At the ML-r2SCAN+rVV10 with HSE06 band edges level, PrOI (001) on PbZrO3 (001) (remark: 4f levels left out) shows a VBO (PrOI relative to PbZrO3) of -1.39 eV.
At the ML-r2SCAN, quasi-harmonic to first order level, Sr2Pd4AlSn3 in P-4m2 shows an average linear CTE at 300 K (r2SCAN) of 14.3 ppm/°C.
According to ML-r2SCAN+rVV10, amorphous Si59B41 oxynitride with 43% N (remark: a learned potential made the glass) has a density ρ of 2.32 g/cm^3.
According to ML-r2SCAN+rVV10, amorphous Co45B35Ge20 oxynitride with 28% N (remark: a learned potential made the glass) has a formation energy per atom of -1.58 eV per atom.